Estimates from a network trained on simulations

| crystal | functional | remark | result |
|---|---|---|---|
| SiO2/HfO2 (amorphous, dipole layer: Gd oxide, cation dose: 3.6×10¹⁴/cm²) | ML-r²SCAN | a learned potential made the glass; this method failed a lab check; the HfO2 is largely crystalline | Vth change -0.446 V |
| Zn(0001) in contact with 4H-type SiC(10−10) | ML-r2SCAN+rVV10 with HSE06 band edges | - | barrier height Φ_Bn 1.64 eV |